Approximate values from a learned model for materials that may not exist (not calculations).

Within ML-r2SCAN meta-GGA, Y₂CuAl₄Si₂ in C2/m is found to have a shear modulus of 59 GPa.